ML estimates for known or invented materials:

Au2GaBi3 [P-4m2] by ML-DFT-r2SCAN → formation energy from the elements 0.01 eV per atom
Ra2LuNbO6 [P-3m1] by ML-PBE0 (remark: without LO-TO splitting) → highest-frequency Γ mode without LO–TO splitting 800 1/cm
PrAg3B [P4mm] by ML-DFT-r2SCAN → bulk resistivity at room temperature 20.7 uOhm cm
Ca6Bi2AsP [P21/c], P-site O (O(P)), optimal growth conditions for forming the defect by ML-r2SCAN+rVV10 with HSE06 band edges (remark: further charges may be stable) → formation energy with the Fermi level at midgap 1.37 eV
Ag2CdSnTe4 [I-4], (110) surface by ML-DFT-r2SCAN → surface formation energy 0.34 J/m^2
YScTeS2 [Pnma] by ML-DFT-HSE06 → predicted energy gap 1.75 eV
BaSmFe2O5 [P4/mmm], at 300 K by ML-r2SCAN+U → lattice thermal conductivity κ_l in the absence of isotopic disorder 5.1 W m-1 K-1
CuAlTeSe [Cc] by ML-DFT-HSE06 → ε_∞ 7.13
AuH3C5O3S [P-1], Au vacancy hopping, ion charge: 1, path: the easiest by ML-r2SCAN on a learned potential's paths → migration energy 1.06 eV
C23H16S [P-1] by ML-DFT-HSE06 → predicted energy gap 2.74 eV
In0.75Ga0.25As0.25Sb0.75–InxAl1−xAs (x = 0.3125) heterointerface, (001) orientation, at the in-plane lattice constant of InAs by ML-HSE06 with spin–orbit coupling (remark: this method failed a lab check) → conduction band offset E_c(In0.3125Al0.6875As) − E_c(In0.75Ga0.25As0.25Sb0.75) 0.39 eV
GaAl3Te6 [C2/c], temperature: 300 by ML-r2SCAN+rVV10 → directionally averaged lattice thermal conductivity κ_l at 300 K for a monoisotopic composition (Peierls–Boltzmann equation, r2SCAN) 1.45 W m-1 K-1